Values estimated by a neural network

crystal & space group & method & result \\
\hline
Sc5Si3Ge5Rh2 & C2 & ML-r2SCAN & estimated band-gap energy 0.00 eV \\
Ba2NaBiH4O3 & P4/mmm & ML-r²SCAN+rVV10 & effective hole mass 0.76 m₀ \\
PdScSe (100) surface & P2$_{1}$3, no. 198 & ML-RPBE & γ$_{surf}$ 0.48 J/m² \\
La7C54 & P-31m & ML-r²SCAN, quasi-harmonic to first order & direction-averaged linear expansion coefficient α$_{L}$(300 K) computed with the r2SCAN functional 6.0 ppm/°C \\